Surrogate-model predictions

Task: estimate the ML-r2SCAN+rVV10 result for the hexagonal Nb3S4(10-10)/cubic TmIn3(110) interface.
Answer: work of separation 1.82 J m-2

Q: What does ML-r2SCAN+rVV10 give for P63/mmc VP(10-10) on P63/mmc Nb2AlC(0001)?
A: The work of separation is 4.02 J m-2.

Task: estimate the ML-r2SCAN+rVV10 result for Pnma SrRuO3(100) on Pnma YScO3(001) (remark: this method failed a lab check: work of separation).
Answer: work of separation 3.34 J m-2

Q: What does ML-r2SCAN+rVV10 give for Fm-3m KH(110) on Pm-3m KZnF3(100)?
A: The work of separation is 1.57 J m-2.

Task: estimate the ML-r2SCAN+rVV10 result for R-3m B13C2(01-15) on P4/mmm Ba2Nb5O9(001).
Answer: work of separation 2.09 J m-2

Q: What does ML-r2SCAN+rVV10 give for the monoclinic Nb6C5(021)/tetragonal IrO2(110) interface?
A: The work of separation is 3.66 J m-2.

Q: What does ML-r2SCAN+rVV10 give for the hexagonal CuS(0001)/rhombohedral Zr3O(0001) interface?
A: The work of separation is 4.78 J m-2.

Q: What does ML-r2SCAN+rVV10 give for P4/mmm TiAl(001) on P63/mmc Cd(10-10)?
A: The work of separation is 3.05 J m-2.

Q: What does ML-r2SCAN+rVV10 give for the orthorhombic Ti6Ge5(011)/cubic PtIn2(111) interface?
A: The work of separation is 2.19 J m-2.

Task: estimate the ML-r2SCAN+rVV10 result for P42/mnm IrO2(110) on Fm-3m BaS(100) (remark: this method failed a lab check: work of separation).
Answer: work of separation 1.19 J m-2

Q: What does ML-r2SCAN+rVV10 give for I4/mcm Ta2Si(101) on I4/mcm Cr5B3(112)?
A: The work of separation is 5.19 J m-2.

Q: What does ML-r2SCAN+rVV10 give for Fm-3m VN(100) on Fm-3m Fe3Al(111)?
A: The work of separation is 3.02 J m-2.

Q: What does ML-r2SCAN+rVV10 give for Fm-3m Al(110) on I41md NbP(101)?
A: The work of separation is 2.38 J m-2.

Q: What does ML-r2SCAN+rVV10 give for the tetragonal In(110)/cubic YRh2(100) interface?
A: The work of separation is 2.72 J m-2.

Q: What does ML-r2SCAN+rVV10 give for the orthorhombic SrSn(010)/orthorhombic LaRh(001) interface?
A: The work of separation is 1.1 J m-2.

Task: estimate the ML-r2SCAN+rVV10 result for the cubic SrMg(100)/cubic YRh2(100) interface.
Answer: work of separation 2.74 J m-2

Q: What does ML-r2SCAN+rVV10 give for the hexagonal Pm(0001)/hexagonal Mo2GaC(10-10) interface?
A: The work of separation is 2.82 J m-2.

Task: estimate the ML-r2SCAN+rVV10 result for the hexagonal MoP(0001)/orthorhombic SiSe2(110) interface (remark: this method failed a lab check: work of separation).
Answer: work of separation 1.97 J m-2

Q: What does ML-r2SCAN+rVV10 give for the HfO2(001) (Pbca)/tetragonal Ca4As2O(001) interface?
A: The work of separation is 1.23 J m-2.

Task: estimate the ML-r2SCAN+rVV10 result for tungsten carbide-type TaN(10−10) with a Pt(111) overlayer (remark: this method has passed no lab check, and failed one on pairs that react).
Answer: work of separation 2.3 J m-2

Task: estimate the ML-r2SCAN+rVV10 result for the hexagonal Hf5Si3(0001)/trigonal La2O2S(0001) interface (remark: this method failed a lab check: work of separation).
Answer: work of separation 1.81 J m-2

Task: estimate the ML-r2SCAN+rVV10 result for the trigonal TiSe2(0001)/hexagonal TaSi2(10-11) interface.
Answer: work of separation 0.9 J m-2

Task: estimate the ML-r2SCAN+rVV10 result for Fm-3m Ir(110) on Amm2 BaTiO3(100) (remark: this method failed a lab check: work of separation).
Answer: work of separation 2.2 J m-2

Task: estimate the ML-r2SCAN+rVV10 result for the trigonal TiS2(0001)/TiO2(110) (P4_2/mnm) interface.
Answer: work of separation 0.26 J m-2

Task: estimate the ML-r2SCAN+rVV10 result for the orthorhombic Bi2SiO5(100)/monoclinic YTaO4(001) interface.
Answer: work of separation 2.09 J m-2

Q: What does ML-r2SCAN+rVV10 give for the orthorhombic Ni2Si(100)/monoclinic CoGe(001) interface?
A: The work of separation is 3.94 J m-2.

Q: What does ML-r2SCAN+rVV10 give for Fm-3m ZrO2(110) on Pnma LaYO3(001)?
A: The work of separation is 2.45 J m-2.

Q: What does ML-r2SCAN+rVV10 give for the cubic Al(110)/cubic TiC(100) interface?
A: The work of separation is 2.19 J m-2.

Q: What does ML-r2SCAN+rVV10 give for Cmcm SrSn(111) on P63/mmc ZrNi3(10-10)?
A: The work of separation is 2.39 J m-2.

Q: What does ML-r2SCAN+rVV10 give for the cubic MgO(100)/cubic SnF3(110) interface?
A: The work of separation is 0.68 J m-2.

Task: estimate the ML-r2SCAN+rVV10 result for the rhombohedral RbTmO2(10-14)/rhombohedral Ba3Nb2O8(01-12) interface.
Answer: work of separation 0.68 J m-2

Q: What does ML-r2SCAN+rVV10 give for the orthorhombic MoP2(010)/hexagonal Ru(0001) interface?
A: The work of separation is 3.27 J m-2.